orthorhombic MoFeRuZn [Cmcm, No. 63] by ML-r2SCAN => F_vib including zero-point energy at 200 K 14 meV/atom